README: all listed values are machine-learned estimates of what the stated method would give and should not be cited as calculations or measurements. Some random noise has been added.

Result for the ruthenium interstitial at the buried interface of ErAu-covered Si (111) (remark: an idealized interface), surrogate r²SCAN level, interface segregation energy: about -1.2 eV.
What does surrogate r²SCAN give for the best-site segregation energy (interface minus semiconductor interior) of the antimony-on-Si substitution at the buried interface of CoSi2-covered Si (110) (remark: an idealized interface)? about -0.6 eV.
Surrogate r²SCAN puts the segregation energy per atom (most stable interface position minus a position inside the semiconductor) for a single bismuth atom replacing Si at the Gd (hcp)/Si (100) interface (remark: an idealized interface) at about -2.6 eV.
Our surrogate r²SCAN estimate of the solute segregation energy (energy with the dopant at its preferred interface site less that with it in the semiconductor) for the Sb_Si substitutional defect placed at the WGe2-on-Si (100) interface (remark: an idealized interface) is about -0.94 eV.
